Surrogate-model predictions.

Task: estimate the ML-r2SCAN+rVV10 result for Ca6PtSb2N [R3].
Answer: formation enthalpy -1.06 eV/atom

Q: What does ML-r2SCAN give for Ge2As2S7 [Pba2]?
A: The formation enthalpy is -0.27 eV/atom.

Task: estimate the ML-r2SCAN result for Nb4CoAu [P4/mmm].
Answer: formation enthalpy -0.06 eV/atom

Task: estimate the ML-vdW-DF3-opt2 result for Bi2TeS2 [R3m].
Answer: formation enthalpy -0.33 eV/atom

Task: estimate the ML-r2SCAN result for RuIr6Zn [P4/mmm].
Answer: formation enthalpy -0.03 eV/atom

Q: What does ML-r2SCAN give for TiGa2FeIr2Rh7 [P1]?
A: The formation enthalpy is -0.44 eV/atom.

Q: What does ML-r2SCAN give for Co3Tc2Sn9IrRh [P-1]?
A: The formation enthalpy is -0.06 eV/atom.

Task: estimate the ML-r2SCAN result for Cu12Sb3AsS16 [Amm2].
Answer: formation enthalpy -0.29 eV/atom

Task: estimate the ML-r2SCAN result for Na2AuBr6 [P21/c].
Answer: formation enthalpy -0.87 eV/atom

Task: estimate the ML-r2SCAN+U+rVV10 result for SnSF2 [P-1].
Answer: formation enthalpy -1.81 eV/atom

Task: estimate the ML-r2SCAN+rVV10 result for BaNaTaSe4 [P4/nmm].
Answer: formation enthalpy -1.38 eV/atom

Q: What does ML-r2SCAN+rVV10 give for K2CuVF6 [I4/mmm]?
A: The formation enthalpy is -2.84 eV/atom.

Task: estimate the ML-r2SCAN+rVV10 result for SrIr2F12 [P-1].
Answer: formation enthalpy -2.23 eV/atom

Q: What does ML-r2SCAN+U give for Rb2NpF8 [I4/mmm]?
A: The formation enthalpy is -3.17 eV/atom.

Q: What does ML-r2SCAN+rVV10 give for AgHf2Se4 [P2/m]?
A: The formation enthalpy is -1.24 eV/atom.

Task: estimate the ML-r2SCAN result for Ru3Mg2Al9 [P63/mmc].
Answer: formation enthalpy -0.47 eV/atom

Task: estimate the ML-r2SCAN result for BaSrIn4S4 [P1].
Answer: formation enthalpy -1.21 eV/atom

Q: What does ML-r2SCAN give for Pr2Mg12Si18Se3 [P-6]?
A: The formation enthalpy is -0.38 eV/atom.

Task: estimate the ML-r2SCAN result for Ga5Ge2 [P4/mmm].
Answer: formation enthalpy 0.20 eV/atom

Task: estimate the ML-r2SCAN result for Li3MnNb2ZnF16 [Imma].
Answer: formation enthalpy -3.14 eV/atom

Q: What does ML-r2SCAN+rVV10 give for Rb6Ga4B4Te3As8 [C2/c]?
A: The formation enthalpy is -0.50 eV/atom.

Task: estimate the ML-r2SCAN+rVV10 result for Gd2(CN2)NCl [Cmmm].
Answer: formation enthalpy -1.62 eV/atom

Task: estimate the ML-r2SCAN result for Sr7K3 [Pmc21].
Answer: formation enthalpy 0.02 eV/atom

Q: What does ML-r2SCAN+U give for Co3PaO8 [R-3m]?
A: The formation enthalpy is -1.67 eV/atom.